Estimated by a model fitted to DFT

| Crystal | Space group | System | Functional | Remark | Transition level above valence band (+1/0) [eV] |
|---|---|---|---|---|---|
| wurtzite AlN | P63mc | 1NN complex of substitutional Zn on the Al site with substitutional Zr on the Al site | ML-predicted HSE06 | shallow levels aren't counted | 0.4 |
| o-HfO2 | Pca21 | Cd on Hf's site next to Sn on Hf's site | estimated HSE06 | shallow levels aren't counted | 0.54 |